Estimates, from a fitted model

# ML-estimated ionization energy [eV]; ML-estimated melting point [kelvin]; ML-estimated Debye temperature [kelvins]
RbCoTe2 = 4.16 1025 187
TlRuO3 = 5.17 1230 275
K3As2I9 = 5.88 715 121
ordered Rb0.8Na1.2Te = 3.94 1094 170
ZnCuSeF = 5.53 1183 235
SbS = 5.26 866 202
GeH6CNCl3 = 7.31 358 213
SnCu1.8Ag0.2S3 = 5.54 1007 271
K2PdC3.96Ta0.04S4N4 = 6.29 533 196
Cs4Zr3Hg2I20 = 6.01 780 97.1
Cr3NaRb2Sb7 = 3.46 969 168
GaAs0.45P0.55 = 5.75 1482 389
Zn1.31Sn0.69N2 = 5.70 1601 460
Li0.28Cu1.72SnS3 = 5.45 1050 282
Sn3Ga4 = 4.88 447 237
Cs6PbCNCl3 = 3.56 736 107